formula, space group, method, refractive index at long wavelengths
RbNaAgP, P21/m, ML-r2SCAN+rVV10 shifted to the HSE06 gap, 2.70
Mg1 O2 Rh1 Sc1 Se2, P3m1, ML-r2SCAN shifted to the HSE06 gap, 2.99
Cu2 F14 Mg1 Pu1 Zr1, C2/c, ML-r2SCAN shifted to the HSE06 gap, 1.515
Ba1 Ca2 Ir1 O5, P21, ML-r2SCAN shifted to the HSE06 gap, 2.48